Surrogate-model predictions

surrogate r²SCAN+rVV10 predicts that tetragonal MoSi2(101) with an orthorhombic SrSn(111) overlayer has a work of separation per unit area of 1.59 J m-2.
surrogate r²SCAN+rVV10 predicts that P63/mmc Co(0001) on Pnma MgB4(100) (remark: this method failed a lab check: work of separation) has a work of separation per unit area of 2.63 J m-2.
surrogate r²SCAN+rVV10 gives cubic TmMg(110) with a cubic HfRu(110) overlayer a work of separation per unit area of 3.27 J m-2.
surrogate r²SCAN+rVV10 predicts that monoclinic BiVO4(010) with a tetragonal Ba4As2O(001) overlayer has a work of separation per unit area of 1.05 J m-2.